CaPdAl11 (C2/m), (104) face by ML-r²SCAN → work function 4.02 eV
ScGa2/AlP (001) Schottky contact by ML-r2SCAN with HSE06 band edges (remark: this method failed a lab check) → electron barrier 0.36 eV
Au2TaF3 (P2_1/m) by ML-r²SCAN → formation energy -2.03 eV/atom
1L-PtS2 in contact with Ru (10-10) by ML-r2SCAN+rVV10 with HSE06 band edges (remark: this method failed a lab check) → electron barrier 1.60 eV
Pm-3m ScAl3 (111)/Pbcm PbO (100) by ML-r2SCAN+rVV10 with HSE06 band edges (remark: this method failed a lab check) → electron barrier 0.84 eV
ordered Zr0.5Ti0.5Se2 (P2/m) by ML-r²SCAN → mean lattice thermal conductivity with one isotope of each element at 300 K by the Boltzmann equation in r2SCAN 3.3 W/(m K)
SrCaCr4O4 (R3), P on Cr's site by ML-r2SCAN with HSE06 band edges (remark: further charges may be stable) → transition level above valence band (+1/0) 0.78 eV
Sr6N3IBr2 (P-3m1), (0001) face by ML-r²SCAN → ionization potential 5.35 eV
P2_1/c La2SiO5 (010)/Pc Ag2ZnSiS4 (010) by ML-r2SCAN+rVV10 with HSE06 band edges → valence offset (film less substrate) -1.31 eV
La2AlO4 (P-1) by ML-r²SCAN → predicted band gap 1.14 eV
CaOsO3 (R-3) by ML-r2SCAN, quasi-harmonic to first order → mean linear thermal expansion at 300 K by r2SCAN 5.6 10⁻⁶/K
lanthanum scandate (Ibca), (111) face, from the bulk band edges by ML-r²SCAN → ionization potential 5.67 eV
MnCuSi2Hg2O8 (P3) by ML-r2SCAN+U+rVV10 → shear modulus 30.2 GPa
ZnB3N3Te (P-3) by ML-HSE → electronic permittivity 5.12
NiAs2/InP (001) Schottky contact by ML-r²SCAN → interface energy 0.91 J/m²
Sr2AlSbO5 (P-1), Sb_Al by ML-HSE (remark: further charges may be stable) → transition level above valence band (0/-1) 3.31 eV
In0.4375Al0.3125Ga0.25As/In0.8125Al0.1875P on GaSb(001) by ML-HSE06 + SOC (remark: this method failed a lab check) → electron barrier from the first layer into the second 0.28 eV
Ho26Ir27Zn (Pm-3m) by ML-r²SCAN → bulk modulus 146 GPa
RuZn3/Ge (110) Schottky contact by ML-r2SCAN with HSE06 band edges (remark: this method failed a lab check) → electron barrier 0.57 eV
Ba3BrF5 (P4/nmm) by ML-r²SCAN → predicted band gap 5.76 eV
NaVCl6 (C2/c), (40-1) face by ML-r2SCAN+rVV10 → surface energy 0.19 J/m2
35SiO2·33SnO2·21PbO·11ZnO glass by ML-r2SCAN+rVV10 (remark: a learned potential made the glass) → formation energy -2.17 eV/atom
78.2GeO2·11.2WO3·9.1ZnO·1.5Bi2O3 glass by ML-r2SCAN with HSE06's shift (remark: a learned potential made the glass; this method failed a lab check) → predicted Tauc gap 4.59 eV
Cr4Ni15Ga (Pnma) by ML-r²SCAN → plasma frequency 2.27 eV